formula, space group, functional, result
CuPd(110)/Al2O3(11−20) (corundum structure), -, ML-r2SCAN+rVV10 with HSE06 band edges, electron barrier 3.6 eV
Cs3ClO5, Cmcm, ML-r2SCANh, static dielectric constant 7